Rough figures, taken from calculations and perturbed at random.

Going by approximate HSE06, the metastable (0/-1) defect level below the bottom of the conduction band for a strontium-on-lanthanum substitution neighboring the lanthanum vacancy in rhombohedral lanthanum aluminate (remark: Sr_La–v_La(0) has rearranged away from the named sites; the host may rearrange around Sr_La–v_La(0)) should be about 3.91 eV.
Our approximate HSE06 estimate of the metastable (+2/+1) defect level below the bottom of the conduction band for a vacancy of Ga next to a vacancy of O in beta-Ga2O3 (C2/m) (remark: a lower state of v_Ga–v_O(+2) may be missing; v_Ga–v_O can rearrange into a lower defect) is about 2.9 eV.
Property: metastable (-1/-2) defect level below the bottom of the conduction band; system: a strontium-on-lanthanum substitution neighboring the oxygen vacancy in A-lanthanum oxide; approximate HSE06 value: 0.72 eV.
Entry for an aluminum-on-silicon substitution neighboring an aluminum-on-silicon substitution in zircon-type ZrSiO₄: approximate HSE06 metastable (0/-1) defect level below the bottom of the conduction band = 5.51 eV.
In this work, the metastable (+2/+1) defect level below the bottom of the conduction band for the tellurium vacancy neighboring the tellurium vacancy in zinc-blende cadmium telluride (F-43m, No. 216) at the approximate HSE06 level is 0.18 eV.
For a carbon-on-gallium substitution neighboring the nitrogen vacancy in wurtzite gallium nitride (P6₃mc, No. 186) (remark: C_Ga–v_N can rearrange into a lower defect), the metastable (+4/+3) defect level below the bottom of the conduction band at the approximate HSE06 level of theory is about 3.0 eV.
Approximate HSE06 metastable (0/-1) defect level below the bottom of the conduction band for a nitrogen-on-oxygen substitution neighboring the hydrogen interstitial in hafnium silicate (I4₁/amd, No. 141): 0.4 eV.
